ML estimates for known or invented materials:

V2Be3Si [R-3m] | ML-DFT-r2SCAN | bulk modulus 180 GPa
orthorhombic CuMn2AlO6 [Ibca], (010) surface plane | ML-DFT-r2SCAN | ionization energy 5.82 eV
Fm-3m SrO(100) on P-3m1 Nd2O2S(0001) | ML-r2SCAN+rVV10 (remark: this method failed a lab check) | work of separation 0.79 J/m²
tetragonal Ta3Nb4O14 [P42/mnm] | ML-SCAN | estimated band gap 0.00 eV